Estimates from a network trained on simulations for possibly hypothetical materials.

At the ML-r2SCAN meta-GGA level, ordered Sr0.75Ca0.25Si2 [R32, rhombohedral] shows an ε_2 at 1.5 eV excluding the intraband (Drude) term of 10.5. According to ML-r2SCAN meta-GGA, Zr5Mn5Ga20Ge8Ru12 [P4/mmm, tetragonal] has an ε_2 at 1.5 eV excluding the intraband (Drude) term of 27.3. According to ML-r2SCAN meta-GGA, Ag6Ta3Te2SeS6 [Amm2, orthorhombic] has an ε_2 at 1.5 eV excluding the intraband (Drude) term of 3.53. At the ML-r²SCAN+rVV10 level, La6SbAs2S3 [C2/m, monoclinic] shows an ε_2 at 1.5 eV excluding the intraband (Drude) term of 0.92. According to ML-r2SCAN meta-GGA, Ba2FIn6 [P-3m1] has an ε_2 at 1.5 eV excluding the intraband (Drude) term of 25.1. At the ML-r2SCAN meta-GGA level, Co6RhAl2 [P-62m] shows an ε_2 at 1.5 eV excluding the intraband (Drude) term of 29.6. According to ML-r2SCAN meta-GGA, In2Ru3Ga [P4/mmm] has an ε_2 at 1.5 eV excluding the intraband (Drude) term of 5.52. According to ML-r2SCAN meta-GGA, TiNi2Si3 [I4/mmm] has an ε_2 at 1.5 eV excluding the intraband (Drude) term of 25.1. At the ML-r2SCAN meta-GGA level, Y3Ni12Mo [P4/mmm, tetragonal] shows an ε_2 at 1.5 eV excluding the intraband (Drude) term of 42.3. At the ML-r2SCAN meta-GGA level, In12Ru7Ba2 [P-6, hexagonal] shows an ε_2 at 1.5 eV excluding the intraband (Drude) term of 22.5. According to ML-r2SCAN meta-GGA, Co5Ti7Zr [Imm2, orthorhombic] has an ε_2 at 1.5 eV excluding the intraband (Drude) term of 33.5. At the ML-r²SCAN+rVV10 level, AgGa4Te2 [I41/amd, tetragonal] shows an ε_2 at 1.5 eV excluding the intraband (Drude) term of 30.4. At the ML-r2SCAN meta-GGA level, Ba3Sr9Ni25Pd [F-43m] shows an ε_2 at 1.5 eV excluding the intraband (Drude) term of 20.9. At the ML-r2SCAN meta-GGA level, Zr6AsPd [P-3, trigonal] shows an ε_2 at 1.5 eV excluding the intraband (Drude) term of 32.6. According to ML-r2SCAN meta-GGA, RuZn6Al3MnZr4 [P4mm, tetragonal] has an ε_2 at 1.5 eV excluding the intraband (Drude) term of 29.2. According to ML-r2SCAN meta-GGA, SmPdN [P-62m] has an ε_2 at 1.5 eV excluding the intraband (Drude) term of 11.4.